# Surrogate-model predictions for known or invented materials (not calculations)

When O32W9Y6Zr3(01-12) in P-3m1 is calculated with ML-DFT-r2SCAN, the surface energy is 1.58 J/m2.
We ran ML-r2SCAN+rVV10 on Te-Ca-Si glass (38 at.% Ca and 22 at.% Si, balance Te) (remark: a learned potential made the glass) and found that its density is 3.80 g/cm³.